Estimates, from a fitted model

# ML-estimated band gap [electron volts]; ML-estimated total thermal conductivity [W/(m K)]
KIn5Se8 is 1.90 1.0
VC3SO3 is 2.59 4.2
PrCo0.9Cu0.1O3 is 0.74 4.0
K0.03Na0.97SbSe2 is 1.37 0.8
LiGdBr0.12Cl3.88 (space group I4_1/a, tetragonal) is 5.80 1.4
SmLi3Sr3O6 is 5.31 1.6
ZnSn3O6 is 2.84 3.2
In2GeSe is 0.52 2.7